Within ML-r2SCAN meta-GGA, LaMnZn2 (space group I4/mmm) is found to have a predicted bandgap energy of 0.00 eV. amorphous Se-Al (20 at.% Al, balance Se) was studied in ML-r2SCAN with HSE06's shift (remark: a learned potential made the glass; this method failed a lab check), where its predicted Tauc gap equals 1.49 eV. Within ML-r2SCAN meta-GGA, potassium lutetium diphosphate (space group #14) is found to have a hole effective mass mh* of 10.1 m_e. Within ML-r2SCAN+rVV10 with HSE06 band edges, an I4/mmm WSi2(101) contact to Pnma TaVO5(100) (remark: this method failed a lab check) is found to have an n-SBH of 0.07 eV. GaBH4 (space group #216) (for T = 300 K) was studied in ML-r2SCAN meta-GGA, where its κ_lat without phonon-isotope scattering equals 1.73 W/mK. samarium iridium arsenide (SmIrAs) (space group #187) was studied in ML-r2SCAN meta-GGA, where its E_form equals -1.13 eV per atom. A neutral yttrium vacancy defect (v_{Y}) in Y-Ni compound Y2Ni5 (space group #14) (Y-rich) was studied in ML-r2SCAN meta-GGA, where its E_form equals 3.15 eV. Magnesium-site potassium (K_{Mg}) in magnesium tin oxide (Mg31SnO32) (space group #221) was studied in ML-HSE06 hybrid DFT (remark: further charges may be stable), where its E(0/−) - E_VBM equals 0.42 eV. Gallium in an interstitial position (Ga_{i}) in barium hexafluoroplumbate (space group #148) (growth conditions giving the lowest defect formation energy) was studied in ML-r2SCAN with HSE06 band edges (remark: further charges may be stable), where its formation energy (EF = Eg/2) equals 0.68 eV. A dilute solid solution of scandium in platinum was studied in ML-r2SCAN meta-GGA, where its E_sol relative to the pure solute element equals -4.37 eV. amorphous hafnium scandium oxynitride (Hf0.61Sc0.39O1.247N0.372) was studied in ML-r2SCAN+rVV10 (remark: a learned potential made the glass), where its density (d) equals 7.71 g/cm3. Within ML-r2SCAN+rVV10, amorphous S0.79Se0.08Te0.07Ge0.06 (remark: a learned potential made the glass) is found to have a density (d) of 2.64 g/cm3. FeAl(AsO4)2 (space group #5) was studied in ML-r2SCAN+U, where its E_form equals -1.89 eV per atom. I-42m Cu2CdSnTe4(101) on I-42d AgInTe2(110) was studied in ML-r2SCAN+rVV10 with HSE06 band edges, where its VBO (film relative to the substrate) equals 0.17 eV. The (01-12) surface plane of Mo6SbS8 (space group #148) was studied in ML-r2SCAN meta-GGA, where its work function Φ equals 5.19 eV. Within ML-r2SCAN+rVV10, Cmc2_1 WP2(111) covered by C2/c Y2GeO5(20-1), lattice match 3 (remark: this method failed a lab check) is found to have a work of separation per unit area of 1.25 J m⁻². Within ML-r2SCAN+rVV10, without spin-orbit coupling, over all directions, SrVO3Br (space group #62) is found to have an electron effective mass of 3.7 m_e. An antimony vacancy defect (v_{Sb}) in LuSbO4 (space group #143) (growth conditions giving the lowest defect formation energy) was studied in ML-r2SCAN with HSE06 band edges (remark: further charges may be stable), where its formation energy (EF = Eg/2) equals 7.49 eV. Within ML-r2SCAN meta-GGA, iron gold oxide (FeAuO2) (space group #63) is found to have a high-frequency relative permittivity of 9.4. BaYHO2 (space group P4/mmm) was studied in ML-r2SCAN meta-GGA, where its high-frequency relative permittivity equals 4.16. Fm-3m PbTe(100) covered by I4_1/amd ZrSiO4(100) was studied in ML-r2SCAN+rVV10 (remark: this method failed a lab check), where its work of separation per unit area equals 0.49 J m⁻². Within ML-r2SCAN+rVV10 with HSE06 band edges, a Fm-3m ZrN(100) contact to Cmcm InI(010) (remark: this method failed a lab check) is found to have an n-SBH of 0.00 eV. Within ML-r2SCAN with HSE06's shift, amorphous Zr53N47 oxynitride with 17% N (remark: a learned potential made the glass; this method failed a lab check) is found to have a predicted Tauc gap of 3.63 eV. Pr4Y19SeS22 (space group #202) was studied in ML-r2SCAN meta-GGA, where its modulus of rigidity equals 48.7 GPa. Within ML-r2SCAN+rVV10, amorphous Ta78P22 oxide (remark: a learned potential made the glass) is found to have a density (d) of 6.27 g/cm3. the Rh-Sn-Bi compound Rh2SnBi (space group #26) was studied in ML-r2SCAN meta-GGA, where its plasma frequency equals 3.60 eV. Within ML-TASK, CsBaF3 (space group R3c) is found to have a predicted bandgap energy of 7.68 eV. Within ML-r2SCAN meta-GGA, AgCrHfS4 (space group P2/m) is found to have a high-frequency relative permittivity of 9.0. Ce2O3S (space group P4/nmm) was studied in ML-HSE06 hybrid DFT, where its predicted bandgap energy equals 1.52 eV. the Mg0.375Cd0.125Zn0.5O/AlN heterojunction, coherently strained to (0001)-oriented GaN was studied in ML-HSE06 + spin-orbit coupling (remark: this method failed a lab check), where its CBO (second layer relative to the first layer) equals 1.54 eV. Within ML-r2SCAN+rVV10, Si3C7H2 (space group P321) is found to have an E_form of -0.07 eV per atom. Within ML-r2SCAN meta-GGA, the (100) surface plane of ruthenium silicide (Ru6Si) (space group #11) is found to have a work function Φ of 4.74 eV.